Surrogate-model predictions

According to surrogate HSE06, the -5 state of Li substituting In and migrating via a In vacancy in In2O3 (bixbyite) has an activation energy for migration of 1.67 eV.
At the estimated HSE06 level, migration of interstitial niobium in ZrO2 (space group P42/nmc) (tetragonal, charge +4) shows a rate-limiting migration barrier of 2.53 eV.
According to ML-estimated r2SCAN, the +1 state of Fe(i) in MgO (rock-salt) has an energy barrier for diffusion (excluding formation) of 0.41 eV.
According to surrogate r2SCAN, diffusing Pt interstitials in charge state +2 in zinc-blende GaSb has a kinetic barrier to long-range diffusion of 0.77 eV.